Calculated results with some random noise added

Iron migration by the interstitial mechanism in AlN (P63mc) (wurtzite, charge +2) was studied in approximate r2SCAN (remark: At the highest saddle the closed shell isn't the lowest electronic state; If the spin changes on the way, to 4 unpaired electrons, the barrier in r2SCAN could be as low as 1.30 eV; In HSE06 the form with 4 unpaired electrons is 0.10 eV lower, and its own barrier is 1.11 eV; If the spin changes on the way, to 2 unpaired electrons, the barrier in r2SCAN in the smaller cell could be as low as 1.97 eV), where its migration barrier (within the (0 0 1) plane) equals 3.68 eV.
Within approximate r2SCAN, F substituting O and migrating via a O vacancy in charge state +3 in BeO (P63mc) (wurtzite) (remark: The guest and the vacancy have formal charges of one sign, so they may repel, and be kept together only by the definition) is found to have a hopping barrier for long-range diffusion (within the (0 0 1) plane) of 2.07 eV.
Interstitially diffusing Mo in the +6 charge state in In2O3 (Ia-3) (bixbyite) was studied in approximate r2SCAN (remark: r2SCAN's barrier changed by -0.56 eV from the smaller supercell to the larger, so it may not be converged in the cell's size; In r2SCAN another form that isn't compact lies up to 0.7 eV below the one that the barrier counts from; The lowest form's or the saddle's largest moves, in the smaller cell and then in HSE06, add up to over 0.8 Å, so HSE06's value is less sure), where its kinetic barrier to long-range diffusion (in all three dimensions) equals 2.85 eV.
Within approximate HSE06, the 0 state of Ge(i) in Si2N2O (orthorhombic) is found to have an activation energy for migration (along [0 0 1]) of 0.26 eV.
The +3 state of F on N moving with a neighbouring V_N in BN (P63/mmc) (hexagonal) was studied in approximate r2SCAN (remark: r2SCAN's barrier changed by -0.39 eV from the smaller supercell to the larger, so it may not be converged in the cell's size; The guest and the vacancy have formal charges of one sign, so they may repel, and be kept together only by the definition; At the highest saddle the closed shell isn't the lowest electronic state), where its energy barrier for diffusion (excluding formation) (in all three dimensions) equals 4.74 eV.
Within approximate r2SCAN, Ir-site Si with an adjacent Ir vacancy in Ir (fcc) is found to have a migration enthalpy (in all three dimensions) of 1.6 eV.
Within approximate HSE06, Br on interstitial sites carrying total charge -1 in HfO2 (monoclinic) (remark: The r2SCAN search in 240 sites also met a path whose top is at only about 1.2 eV) is found to have a migration energy (within the (1 0 0) plane) of 1.71 eV.
Interstitial Ta atoms in charge state +2 in InGaAs2 (P-4m2) (ordered zinc-blende, unpaired electrons: 1) was studied in approximate r2SCAN (remark: The search reached its limit of time before it had tried every likely hop, so a lower path is likelier than usual), where its migration barrier (within the (0 0 1) plane) equals 0.84 eV.
Within approximate HSE06, In interstitial carrying total charge +3 in TiO2 (P42/mnm) (rutile) (remark: In r2SCAN a form with the displaced host atom further from the guest, or the host further rearranged, lies up to 0.5 eV below the lowest compact form) is found to have a kinetic barrier to long-range diffusion (in all three dimensions) of 1.01 eV.
Silicon migration by the vacancy mechanism in Al2O3 (R-3c) (corundum, on Al's site, paired with a vacancy of Al, charge -2) was studied in approximate r2SCAN, where its migration barrier (within the (0 0 1) plane) equals 2.38 eV.
Within approximate HSE06, C_int carrying total charge -2 in HfSiO4 (zircon-type) is found to have a migration energy (along [1 0 0]) of 1.1 eV.
Within approximate r2SCAN, Sn(i) [+2] in LiTaO3 (rhombohedral) is found to have a migration barrier (in all three dimensions) of 3.57 eV.
The +3 state of In(i) in CaF2 (fluorite-type) was studied in approximate r2SCAN (remark: r2SCAN's barrier changed by -0.52 eV from the smaller supercell to the larger, so it may not be converged in the cell's size; In r2SCAN a form with the displaced host atom further from the guest, or the host further rearranged, lies up to 0.4 eV below the lowest compact form; The lowest form's or the saddle's largest moves, in the smaller cell and then in HSE06, add up to over 0.8 Å, so HSE06's value is less sure), where its hopping barrier for long-range diffusion (in all three dimensions) equals 2.7 eV.
Vanadium migration by the interstitial mechanism in La2O3 (P-3m1) (hexagonal, charge +2, unpaired electrons: 3) was studied in approximate DFT-HSE06 (remark: The lowest form's or the saddle's largest moves, in the smaller cell and then in HSE06, add up to over 0.8 Å, so HSE06's value is less sure), where its ΔE$_m$ for migration in the (0 0 1) plane equals 0.96 eV.
The +1 state of the Br interstitial in bulk 2H-WS2 was studied in approximate r2SCAN, where its long-range migration barrier (within the (0 0 1) plane) equals 0.14 eV.
Within approximate r2SCAN, interstitially diffusing Hf carrying total charge 0 in zinc-blende GaP (unpaired electrons: 2) is found to have a hopping barrier for long-range diffusion (in all three dimensions) of 1.52 eV.
Within approximate r2SCAN meta-GGA, interstitial vanadium diffusion in tetragonal SnO (P4/nmm) (q = +3) (remark: The search reached its limit of time before it had tried every likely hop, so a lower path is likelier than usual; r2SCAN's barrier changed by +0.93 eV from the smaller supercell to the larger, so it may not be converged in the cell's size; The lowest form's or the saddle's largest moves, in the smaller cell and then in HSE06, add up to over 0.8 Å, so HSE06's value is less sure) is found to have a migration energy barrier E_m parallel to the (0 0 1) plane of 2.02 eV.
Within approximate r2SCAN, the interstitial Al atom in charge state +3 in quartz-type GeO2 is found to have a diffusion barrier (along [0 0 1]) of 0.61 eV.
O in interstitial configuration with charge 0 in Si (diamond-cubic) was studied in approximate r2SCAN (remark: At the highest saddle the closed shell isn't the lowest electronic state), where its migration energy (in all three dimensions) equals 2.24 eV.
Within approximate HSE06, In atom at an interstitial site, q = +1 in GaSb (zinc-blende) is found to have a migration enthalpy (in all three dimensions) of 1.61 eV.
Within approximate HSE06, O_int in charge state 0 in YF3 (Pnma) (orthorhombic) is found to have a rate-limiting migration barrier (in all three dimensions) of 0.69 eV.
Interstitial Zr carrying total charge +4 in wurtzite ZnO was studied in approximate r2SCAN (remark: In r2SCAN another form that isn't compact lies up to 0.4 eV below the one that the barrier counts from), where its migration barrier (within the (0 0 1) plane) equals 1.49 eV.
Interstitial S atoms with charge +2 in HfZrO4 (Pc) (ordered ferroelectric) was studied in approximate r2SCAN, where its migration energy (along [1 0 0]) equals 1.08 eV.